Machine-learning estimates, not calculations

The Nb_Hf-Ni_Hf pair in baddeleyite-type HfO2 was studied in ML-HSE06 (remark: shallow levels aren't counted), where its E(-1/-2) − E_VBM equals 4.24 eV.
The first-neighbour pair formed by the Sn-on-Al substitution and Al at an interstitial site in α-Al2O3 was studied in estimated HSE06, where its binding energy (positive if they attract) (Sn_Al(-1) + Al_i(-1) → Sn_Al–Al_i(-2)) equals 1.82 eV.
Mn on Si's site next to interstitial F in 4H-SiC in P63mc was studied in estimated HSE06 (remark: shallow levels aren't counted), where its energy of the +1/0 transition above the valence band top equals 0.8 eV.